Surrogate-model predictions for possibly hypothetical materials.

Task: estimate the ML-r²SCAN+rVV10 result for the Os (0001)/Ti-terminated Ti₃AlC₂ (0001) interface (remark: this method failed a lab check).
Answer: interfacial cleavage energy 5.91 J/m^2

Task: estimate the ML-r2SCAN result for a (010)-oriented orthorhombic InZn₆Ag surface (Pmm2, No. 25).
Answer: surface formation energy 0.64 J/m^2

Task: estimate the ML-r2SCAN result for a stack with a mixed oxide of calcium (50%) and phosphorus (50%) between amorphous SiO₂ and amorphous HfO₂ (remark: a learned potential made the glass; this method failed a lab check; the HfO2 is largely crystalline).
Answer: Vth shift -0.561 V

Q: What does ML-r²SCAN with hybrid band edges give for a-Ti₀.₈Y₀.₂O₁.₉ deposited on Ge (remark: a learned potential made the glass; this method failed a lab check)?
A: The conduction band offset (Ti₀.₈Y₀.₂O₁.₉ relative to Ge) is 1.34 eV.